Surrogate-model predictions

Compound & Space group & System & Method & Remark & Result \\
\hline
HfSiO4 & I41/amd & Al on Hf's site next to Te on O's site & ML-estimated HSE06 & - & pair binding energy (positive if bound) for Al$_\text{Hf}^{-1}$ + Te$_\text{O}^{+1}$ -> (Al$_\text{Hf}$–Te$_\text{O}$)$^{0}$ 1.79 eV \\
β-Si3N4 & P63/m & Li on Si's site next to Nb on Si's site & surrogate HSE06 & shallow levels aren't counted & acceptor level (0/−1) below E$_{c}$ 4.23 eV \\
rock-salt magnesium oxide & - & defect pair of Mg-site Zr and Mg-site Hf (Zr$_\text{Mg}$–Hf$_\text{Mg}$) & ML-estimated HSE06 & - & pair binding energy (positive if bound) for Hf$_\text{Mg}^{0}$ + Zr$_\text{Mg}^{0}$ -> (Hf$_\text{Mg}$–Zr$_\text{Mg}$)$^{0}$ 0.82 eV \\
rutile germanium dioxide & - & Nb hopping between interstitial positions, +2 charge state & ML-estimated r2SCAN & - & migration barrier 1.84 eV \\
zinc-blende GaAs & F-43m & C on As's site next to Na on Ga's site & ML-predicted HSE06 & - & pair binding energy (positive if bound) for C$_\text{As}^{-1}$ + Na$_\text{Ga}^{0}$ + h⁺ -> (C$_\text{As}$–Na$_\text{Ga}$)$^{0}$ 0.5 eV \\
baddeleyite-type hafnium oxide & - & defect pair of a Co interstitial and a Hf vacancy (Co$_\text{i}$–V$_\text{Hf}$) & ML-HSE06 & - & pair binding energy (positive if bound) for V$_\text{Hf}^{-3}$ + Co$_\text{i}^{+2}$ -> (V$_\text{Hf}$–Co$_\text{i}$)$^{-1}$ 4.54 eV \\
cubic Y2O3 & Ia-3 & C on O's site next to Hf on Y's site & surrogate HSE06 & - & pair binding energy (positive if bound) for neutral pair from neutral constituents 2.81 eV \\
ordered Hf$_{0.5}$Zr$_{0.5}$O$_{2}$ & Pc & defect pair of Hf-site Ti and Zr-site B (Ti$_\text{Hf}$–B$_\text{Zr}$), ordered alloy phase & ML-predicted HSE06 & - & pair binding energy (positive if bound) for B$_\text{Zr}^{+1}$ + Ti$_\text{Hf}^{0}$ -> (B$_\text{Zr}$–Ti$_\text{Hf}$)$^{+1}$ 0.44 eV \\